Rough figures, taken from calculations and perturbed at random

Within approximate HSE06, a boron substitutional on silicon neighboring a phosphorus substitutional on silicon in beta-SiC is found to have an E_bind for B_Si^{1-} + P_Si^{1+} → (B_Si–P_Si)^{0} (energy cost of separating the pair) of 0.44 eV.